Ru3SnSr4 in Pmm2, No. 25 was studied in ML-r2SCAN, where its bulk modulus −V(∂P/∂V) equals 39 GPa.
Within ML-r2SCAN+rVV10, Se4TeY5 in I4/mmm, No. 139 is found to have a bulk modulus −V(∂P/∂V) of 80 GPa.
Ag5BaCo2 in Amm2, No. 38 was studied in ML-r2SCAN, where its bulk modulus −V(∂P/∂V) equals 66 GPa.
C9Sc4V6 in C2/m, No. 12 was studied in ML-r2SCAN, where its bulk modulus −V(∂P/∂V) equals 214 GPa.
Cr4Ge in I4/m, No. 87 was studied in ML-r2SCAN, where its bulk modulus −V(∂P/∂V) equals 96 GPa.
Within ML-r2SCAN, Li5ReO6 in C2/m is found to have a bulk modulus −V(∂P/∂V) of 91 GPa.
Within ML-r2SCAN, CuRh4Ti5 in P4/mmm, No. 123 is found to have a bulk modulus −V(∂P/∂V) of 187 GPa.
Within ML-r2SCAN, AcLa4Cu4Si3 in Pmm2 is found to have a bulk modulus −V(∂P/∂V) of 63 GPa.